Estimated by a model fitted to DFT

* La(001)/LaB6(111): ML-predicted r2SCAN+rVV10 (remark: this method has passed no lab check, and failed one on pairs that react) reversible work per unit area to separate the interface into two free surfaces 2.01 J/m²
* Pm-3m TiRu(110) on C2/m In2Si2O7(110): ML-predicted r2SCAN+rVV10 (remark: this method failed a lab check: work of separation) work per unit area to separate the interface into two free surfaces 2.66 J/m²
* Sc3InN(100)/AuZn(110) interface: ML-predicted r2SCAN+rVV10 work per unit area to separate the interface into two free surfaces 2.9 J/m²
* PrHg(100)/Si(111) interface: ML-predicted r2SCAN+rVV10 (remark: this method failed a lab check: work of separation) work per unit area to separate the interface into two free surfaces 2.8 J/m²
* Ti2GaC(0001)/SrF2(111) interface: ML-predicted r2SCAN+rVV10 (remark: this method failed a lab check: work of separation) work per unit area to separate the interface into two free surfaces 0.94 J/m²
* P4/mmm TiAlN2(110) [rock salt (100)] on R3m GeTe(11-20): ML-predicted r2SCAN+rVV10 (remark: this method failed a lab check: work of separation) work per unit area to separate the interface into two free surfaces 0.85 J/m²
* R-3m RbNdO2(0001) on F-43m BP(111)B: ML-predicted r2SCAN+rVV10 work per unit area to separate the interface into two free surfaces 0.71 J/m²
* R-3m KDyS2(10-14) on R-3m RbYS2(10-14): ML-predicted r2SCAN+rVV10 work per unit area to separate the interface into two free surfaces 1.07 J/m²
* Cmc21 WP2(010) on R-3 CaMgC2O6(10-14): ML-predicted r2SCAN+rVV10 (remark: this method failed a lab check: work of separation) work per unit area to separate the interface into two free surfaces 0.34 J/m²
* AgMg(110)/quartz-structured GeO2(0001): ML-predicted r2SCAN+rVV10 (remark: this method failed a lab check: a work of adhesion's change between two substrates) reversible work per unit area to separate the interface into two free surfaces 0.58 J/m²
* SrSe(100)/Li3TaO4(001) interface: ML-predicted r2SCAN+rVV10 work per unit area to separate the interface into two free surfaces 0.78 J/m²
* Fd-3m C(111) on Fd-3m ZnRh2O4(110): ML-predicted r2SCAN+rVV10 work per unit area to separate the interface into two free surfaces 1.34 J/m²
* ZrSi2(010)/WC(11-20) interface: ML-predicted r2SCAN+rVV10 work per unit area to separate the interface into two free surfaces 4.52 J/m²
* Nb(110) on PtCoO2(11−20) (delafossite structure): ML-predicted r2SCAN+rVV10 (remark: this method has passed no lab check, and failed one on pairs that react) reversible work per unit area to separate the interface into two free surfaces 4.14 J/m²
* P4/mmm MnPt(001) on Pm-3m SrHg(111): ML-predicted r2SCAN+rVV10 work per unit area to separate the interface into two free surfaces 2.21 J/m²
* Mo(100)/LaSn3(100) interface: ML-predicted r2SCAN+rVV10 work per unit area to separate the interface into two free surfaces 3.2 J/m²
* TaAs(001)/Au(111) interface: ML-predicted r2SCAN+rVV10 work per unit area to separate the interface into two free surfaces 3.13 J/m²
* RbF(100)/CuPN2(101) interface: ML-predicted r2SCAN+rVV10 work per unit area to separate the interface into two free surfaces 0.69 J/m²
* P-62m Pd2Si(11-21) on P63/mmc Ru(0001): ML-predicted r2SCAN+rVV10 work per unit area to separate the interface into two free surfaces 4.21 J/m²
* Ca3WO6(001)/KNiF3(100) interface: ML-predicted r2SCAN+rVV10 work per unit area to separate the interface into two free surfaces 2.08 J/m²
* Ama2 Sr2GeSe4(100) on F-43m LiAlGe(110): ML-predicted r2SCAN+rVV10 work per unit area to separate the interface into two free surfaces 0.68 J/m²
* Pd(111)/TaSi2(11−21): ML-predicted r2SCAN+rVV10 (remark: this method has passed no lab check, and failed one on pairs that react) reversible work per unit area to separate the interface into two free surfaces 4.62 J/m²
* YAg(100)/MgAl2O4(100) interface: ML-predicted r2SCAN+rVV10 (remark: this method failed a lab check: work of separation) work per unit area to separate the interface into two free surfaces 2.65 J/m²
* ScGe(001)/ZrTe2(0001) interface: ML-predicted r2SCAN+rVV10 work per unit area to separate the interface into two free surfaces 0.8 J/m²
* Cu(111)/Cu3Au(111) interface: ML-predicted r2SCAN+rVV10 work per unit area to separate the interface into two free surfaces 3.12 J/m²
* Pt3Ge2(001)/Pd2Si(10-10) interface: ML-predicted r2SCAN+rVV10 work per unit area to separate the interface into two free surfaces 2.61 J/m²
* Fm-3m Na2Se(111) on R-3m KHoS2(0001): ML-predicted r2SCAN+rVV10 work per unit area to separate the interface into two free surfaces 0.54 J/m²
* ZrRu(100)/Pt3Si(11-1) interface: ML-predicted r2SCAN+rVV10 work per unit area to separate the interface into two free surfaces 4.64 J/m²
* HfSi2(001)/Cu(111) interface: ML-predicted r2SCAN+rVV10 work per unit area to separate the interface into two free surfaces 3 J/m²
* RuAl(110)/V-terminated SrVO3(001): ML-predicted r2SCAN+rVV10 (remark: this method has passed no lab check, and failed one on pairs that react) reversible work per unit area to separate the interface into two free surfaces 1.92 J/m²
* ThNi2(10-10)/Pd3B(001) interface: ML-predicted r2SCAN+rVV10 work per unit area to separate the interface into two free surfaces 3.38 J/m²
* BAs(110)/Na2Se(110) interface: ML-predicted r2SCAN+rVV10 work per unit area to separate the interface into two free surfaces 0.61 J/m²